Machine-learning estimates, not calculations

## cubic cuprous oxide in Pn-3m, Ge at the Cu position complexed with I at the O position (Ge(Cu)–I(O))
estimated HSE06 results
association energy (positive means attraction) for (Ge(Cu)-I(O)) (q = 0) formed from Ge(Cu) (q = +1) + I(O) (q = -1): 0.83 eV

## wurtzite AlN in P63mc, W on Al's site next to interstitial Li
ML-estimated HSE06 results
association energy (positive means attraction) for (W(Al)-Li(i)) (q = +2) formed from W(Al) (q = +1) + Li(i) (q = +1): -0.29 eV

## zinc-blende ZnS in F-43m, Mg at the Zn position complexed with a S vacancy (Mg(Zn)–V(S))
surrogate HSE06 results
association energy (positive means attraction) for (Mg(Zn)-V(S)) (q = -2) formed from Mg(Zn) (q = 0) + V(S) (q = -2): 0.28 eV

## β-Si3N4 in P63/m, As on N's site next to Ga on N's site
ML-HSE06 results
association energy (positive means attraction) for neutral defects: 0.76 eV

## 4H-silicon carbide, Na at the C position complexed with Ti at the Si position (Na(C)–Ti(Si))
ML-HSE06 results
association energy (positive means attraction) for neutral defects: 1.28 eV

## HfSiO4 in I41/amd, Ta on Hf's site next to Ti on Hf's site
ML-estimated HSE06 results
association energy (positive means attraction) for (Ta(Hf)-Ti(Hf)) (q = -5) formed from Ta(Hf) (q = -3) + Ti(Hf) (q = -2): -1.34 eV

## cubic boron nitride, Li at the B position complexed with Nb at the B position (Li(B)–Nb(B))
ML-HSE06 results
association energy (positive means attraction) for (Li(B)-Nb(B)) (q = +2) formed from Li(B) (q = 0) + Nb(B) (q = +2): 1.48 eV

## diamond cubic silicon, Fe interstitial defect complexed with a Li interstitial defect (Fe(i)–Li(i))
ML-predicted HSE06 results
association energy (positive means attraction) for neutral defects: 0.17 eV

## C in Fd-3m, Mg on C's site next to Te on C's site
ML-predicted HSE06 results
association energy (positive means attraction) for (Mg(C)-Te(C)) (q = 0) formed from Mg(C) (q = -2) + Te(C) (q = +2): 5.47 eV

## α-quartz SiO2 in P3221, interstitial Na next to interstitial vanadium (V, which isn't a vacancy)
ML-HSE06 results
association energy (positive means attraction) for Fermi energy at the conduction band edge: 0.23 eV

## theta-alumina, S at the O position complexed with an Al interstitial (S(O)–Al(i))
ML-estimated HSE06 results
association energy (positive means attraction) for (S(O)-Al(i)) (q = +5) formed from S(O) (q = +2) + Al(i) (q = +3): -1.99 eV

## zinc-blende GaAs in F-43m, As on Ga's site next to interstitial Ni
estimated HSE06 results
association energy (positive means attraction) for (As(Ga)-Ni(i)) (q = 0) formed from As(Ga) (q = 0) + Ni(i) (q = 0): 0.51 eV